ML-r2SCAN with HSE06 band edges predicts that Y replacing Cd (YCd) in RaCd₂As₂ [Pnma, orthorhombic] (remark: further charges may be stable) has a trap level E_t − E_v (0/−1) of 0.9 eV.
ML-r2SCAN+rVV10 with HSE06 band edges predicts that a P-site vacancy (VP) in CdAlPTe [R3m, rhombohedral] (remark: further charges may be stable) has a trap level E_t − E_v (0/−1) of 0.7 eV.
ML-DD-RSH-CAM predicts that an O-site vacancy (VO) in monoclinic dysprosium niobate (remark: further charges may be stable; 4f levels left out) has a trap level E_t − E_v (0/−1) of 5.5 eV.
ML-DD-RSH-CAM predicts that Rb vacancy in RbF2 [I4/mmm] (remark: further charges may be stable) has a trap level E_t − E_v (0/−1) of 3.8 eV.
ML-r2SCAN+rVV10 with HSE06 band edges predicts that a Cd-on-Te antisite (CdTe) in ordered Mg₀.₅Cd₀.₅Te [Cm, monoclinic] (remark: further charges may be stable) has a trap level E_t − E_v (0/−1) of 2.0 eV.
ML-r2SCAN+rVV10 with HSE06 band edges predicts that F replacing Te (FTe) in InTe (indium monotelluride) [R-3m, rhombohedral] (remark: further charges may be stable) has a trap level E_t − E_v (0/−1) of 0.3 eV.
ML-r2SCAN with HSE06 band edges gives Si on As's site in HoAsO4 [I41/amd] (remark: further charges may be stable; 4f levels left out) a trap level E_t − E_v (0/−1) of 1.8 eV.
ML-DD-RSH-CAM gives a Nb-site vacancy (VNb) in NbO(AsO₄) [Pna2₁, orthorhombic] (remark: further charges may be stable) a trap level E_t − E_v (0/−1) of 3.1 eV.
ML-HSE06 gives N replacing Se (NSe) in Ca₂GeSe₄ [P2₁, monoclinic] (remark: further charges may be stable) a trap level E_t − E_v (0/−1) of 0.5 eV.
ML-r2SCAN+rVV10 with HSE06 band edges predicts that Nb replacing Sn (NbSn) in BaSnS₃ [Pnma, orthorhombic] (remark: further charges may be stable) has a trap level E_t − E_v (0/−1) of 1.6 eV.
ML-r2SCAN+rVV10 with HSE06 band edges gives In replacing Se (InSe) in HfSe₃ (hafnium triselenide) [P2₁/m, monoclinic] (remark: further charges may be stable) a trap level E_t − E_v (0/−1) of 0.8 eV.
ML-HSE06 predicts that Al replacing Mg (AlMg) in Mg₂ZnSeS₂ [Cmc2₁, orthorhombic] (remark: further charges may be stable) has a trap level E_t − E_v (0/−1) of 3.8 eV.
ML-HSE06 gives C replacing P (CP) in GaPO₄ (gallium orthophosphate) [P3₁21, trigonal] (remark: further charges may be stable) a trap level E_t − E_v (0/−1) of 2.2 eV.
ML-r2SCAN with HSE06 band edges gives Te on Al's site in MgAl2Te4 [Fd-3m] (remark: further charges may be stable) a trap level E_t − E_v (0/−1) of 1.1 eV.
ML-HSE06 gives Al replacing Mo (AlMo) in MoSeS (molybdenum sulfide selenide) [R3m, rhombohedral] (remark: further charges may be stable) a trap level E_t − E_v (0/−1) of 0.1 eV.
ML-HSE06 gives a C-site vacancy (VC) in C₈H₁₅NO₆ [P1, triclinic] (remark: further charges may be stable) a trap level E_t − E_v (0/−1) of 4.0 eV.